Output of a DFT surrogate for real and hypothetical materials (not simulated directly)

We ran an ML model of a dielectric-dependent hybrid with spin–orbit coupling on the β-(Al0.75Ga0.25)2O3–β-(Al0.625Ga0.375)2O3 heterointerface, strained to β-Ga2O3 (−201) (remark: this method failed a lab check) and found that its conduction band discontinuity ΔEc (positive if higher in β-Al1.25Ga0.75O3) is -0.2 eV.

When the β-Al1.5In0.25Ga0.25O3–β-Al0.25In0.5Ga1.25O3 heterointerface, strained to β-AlIn0.25Ga0.75O3 (010) is calculated with an ML model of a dielectric-dependent hybrid with spin–orbit coupling (remark: this method failed a lab check), the conduction band discontinuity ΔEc (positive if higher in β-Al0.25In0.5Ga1.25O3) is -1.3 eV.

When the PbHf0.75Ti0.25O3–NaSbO3 heterointerface, strained to KSbO3 (001) is calculated with an ML model of a dielectric-dependent hybrid with spin–orbit coupling (remark: this method failed a lab check), the conduction band discontinuity ΔEc (positive if higher in NaSbO3) is -1.6 eV.

We ran an ML model of a dielectric-dependent hybrid with spin–orbit coupling on the LaAl0.75Y0.25O3–PbSnO3 heterointerface, strained to KTaO3 (001) (remark: this method failed a lab check) and found that its conduction band discontinuity ΔEc (positive if higher in PbSnO3) is -2.5 eV.

When the PbSnO3–SrTiO3 heterointerface, strained to KTa0.5Nb0.5O3 (001) is calculated with an ML model of a dielectric-dependent hybrid with spin–orbit coupling (remark: this method failed a lab check), the conduction band discontinuity ΔEc (positive if higher in SrTiO3) is 0.0 eV.

When the Sr0.5Pb0.5Zr0.75Hf0.25O3–SrZr0.5Sn0.5O3 heterointerface, strained to BaSn0.25Ti0.75O3 (001) is calculated with an ML model of a dielectric-dependent hybrid with spin–orbit coupling (remark: this method failed a lab check), the conduction band discontinuity ΔEc (positive if higher in SrZr0.5Sn0.5O3) is 1.3 eV.

We ran an ML model of a dielectric-dependent hybrid with spin–orbit coupling on the Ca0.5Pb0.5Zr0.75Sn0.25O3–Ba0.5Sr0.5Zr0.75Sn0.25O3 heterointerface, strained to Sr0.5Pb0.5TiO3 (001) (remark: this method failed a lab check) and found that its conduction band discontinuity ΔEc (positive if higher in Ba0.5Sr0.5Zr0.75Sn0.25O3) is 0.1 eV.

We ran an ML model of a dielectric-dependent hybrid with spin–orbit coupling on the SrHfO3–KNbO3 heterointerface, strained to Ba0.5Pb0.5TiO3 (001) (remark: this method failed a lab check) and found that its conduction band discontinuity ΔEc (positive if higher in KNbO3) is -3.1 eV.

We ran an ML model of a dielectric-dependent hybrid with spin–orbit coupling on the Y0.5Bi0.5InO3–La0.5Y0.5Al0.75Lu0.25O3 heterointerface, strained to KTa0.75Sb0.25O3 (001) (remark: this method failed a lab check) and found that its conduction band discontinuity ΔEc (positive if higher in La0.5Y0.5Al0.75Lu0.25O3) is 1.8 eV.

When the SrGeO3–PbTiO3 heterointerface, strained to KTaO3 (001) is calculated with an ML model of a dielectric-dependent hybrid with spin–orbit coupling (remark: this method failed a lab check), the conduction band discontinuity ΔEc (positive if higher in PbTiO3) is 1.3 eV.

We ran an ML model of a dielectric-dependent hybrid with spin–orbit coupling on the SrSnO3–BiScO3 heterointerface, strained to SrSnO3 (001) (remark: this method failed a lab check) and found that its conduction band discontinuity ΔEc (positive if higher in BiScO3) is 0.6 eV.

When the β-(Al0.75Ga0.25)2O3–β-Al0.75In0.5Ga0.75O3 heterointerface, strained to β-Al0.75Ga1.25O3 (−201) is calculated with an ML model of a dielectric-dependent hybrid with spin–orbit coupling (remark: this method failed a lab check), the conduction band discontinuity ΔEc (positive if higher in β-Al0.75In0.5Ga0.75O3) is -1.2 eV.

We ran an ML model of a dielectric-dependent hybrid with spin–orbit coupling on the LaGa0.5Y0.5O3–LaAl0.25Sc0.75O3 heterointerface, strained to SrTiO3 (001) (remark: this method failed a lab check) and found that its conduction band discontinuity ΔEc (positive if higher in LaAl0.25Sc0.75O3) is -0.5 eV.

When the β-Al0.5In0.25Ga1.25O3–β-(Al0.375Ga0.625)2O3 heterointerface, strained to β-Al0.75In0.25GaO3 (010) is calculated with an ML model of a dielectric-dependent hybrid with spin–orbit coupling (remark: this method failed a lab check), the conduction band discontinuity ΔEc (positive if higher in β-Al0.75Ga1.25O3) is 0.6 eV.

When β-Al0.75In0.5Ga0.75O3/β-Al1.25Ga0.75O3 on β-Ga2O3(−201) is calculated with an ML model of a dielectric-dependent hybrid with spin–orbit coupling (remark: this method failed a lab check), the conduction band discontinuity ΔEc (positive if higher in β-Al1.25Ga0.75O3) is 0.8 eV.

We ran an ML model of a dielectric-dependent hybrid with spin–orbit coupling on the YAl0.5Sc0.5O3–NaSbO3 heterointerface, strained to NaNbO3 (001) (remark: this method failed a lab check) and found that its conduction band discontinuity ΔEc (positive if higher in NaSbO3) is -4.0 eV.

We ran an ML model of a dielectric-dependent hybrid with spin–orbit coupling on the K0.5Ag0.5SbO3–BiAl0.25Sc0.75O3 heterointerface, strained to PbTiO3 (001) (remark: this method failed a lab check) and found that its conduction band discontinuity ΔEc (positive if higher in BiAl0.25Sc0.75O3) is 2.8 eV.

We ran an ML model of a dielectric-dependent hybrid with spin–orbit coupling on β-Al1.5Ga0.5O3/β-Ga2O3 on β-Al0.5In0.25Ga1.25O3(001) (remark: this method failed a lab check) and found that its conduction band discontinuity ΔEc (positive if higher in β-Ga2O3) is -1.3 eV.

We ran an ML model of a dielectric-dependent hybrid with spin–orbit coupling on the LaScO3–K0.5Na0.5NbO3 heterointerface, strained to Ba0.5Sr0.5TiO3 (001) (remark: this method failed a lab check) and found that its conduction band discontinuity ΔEc (positive if higher in K0.5Na0.5NbO3) is -3.2 eV.

We ran an ML model of a dielectric-dependent hybrid with spin–orbit coupling on the Ca0.5Pb0.5Zr0.5Hf0.5O3–NaTa0.25Sb0.75O3 heterointerface, strained to PrScO3 (001) (remark: this method failed a lab check) and found that its conduction band discontinuity ΔEc (positive if higher in NaTa0.25Sb0.75O3) is -2.4 eV.

When Ba0.5Sr0.5Zr0.25Hf0.75O3/PbZr0.25Ti0.75O3 on SrTiO3(001) is calculated with an ML model of a dielectric-dependent hybrid with spin–orbit coupling (remark: this method failed a lab check), the conduction band discontinuity ΔEc (positive if higher in PbZr0.25Ti0.75O3) is -2.0 eV.

When the SrZrO3–CaHfO3 heterointerface, strained to SrTiO3 (001) is calculated with an ML model of a dielectric-dependent hybrid with spin–orbit coupling (remark: this method failed a lab check), the conduction band discontinuity ΔEc (positive if higher in CaHfO3) is 0.9 eV.

We ran an ML model of a dielectric-dependent hybrid with spin–orbit coupling on NaNbO3/Ca0.5Pb0.5SnO3 on LaAlO3(001) (remark: this method failed a lab check) and found that its conduction band discontinuity ΔEc (positive if higher in Ca0.5Pb0.5SnO3) is 1.2 eV.

When the β-Al0.25In0.25Ga1.5O3–β-AlIn0.25Ga0.75O3 heterointerface, strained to β-Al0.5Ga1.5O3 (−201) is calculated with an ML model of a dielectric-dependent hybrid with spin–orbit coupling (remark: this method failed a lab check), the conduction band discontinuity ΔEc (positive if higher in β-AlIn0.25Ga0.75O3) is 0.5 eV.